Estimates for ideal, clean interfaces

Calculations on R3̄m AgScO₂(011̄2) on top of C2/m CuNbO₃(110) with surrogate r²SCAN+rVV10 yield a work of separation W_sep of 1.3 J m⁻².
With surrogate r²SCAN+rVV10, we obtain for P-3m1 BaMg2Bi2(10-11) on Pn-3m Ag2O(100) a work of separation W_sep of 2 J m⁻².
With surrogate r²SCAN+rVV10, we obtain for P63/mmc Pt2Si3(10-10) on I41/a SrZnF4(001) (remark: this method failed a lab check: work of separation) a work of separation W_sep of 0.6 J m⁻².
With surrogate r²SCAN+rVV10, we obtain for Pnma Ru₂Si(010) on top of P4/mmm FeNi(001) a work of separation W_sep of 4.7 J m⁻².
Calculations on Ibam Na3AgO2(001) on Pnma NaMgF3(010) with surrogate r²SCAN+rVV10 yield a work of separation W_sep of 1 J m⁻².
Calculations on Cmcm Y₃Ge₄(001) on top of Im3̄m Mo(111) with surrogate r²SCAN+rVV10 yield a work of separation W_sep of 3.3 J m⁻².
With surrogate r²SCAN+rVV10, we obtain for Pbcn W₂C(111) on top of P4₂/mnm MoO₂(001) a work of separation W_sep of 3 J m⁻².
Calculations on P6/mmm CoSn(20-21) on Pnnm FeAs2(010) with surrogate r²SCAN+rVV10 (remark: this method failed a lab check: work of separation) yield a work of separation W_sep of 1.9 J m⁻².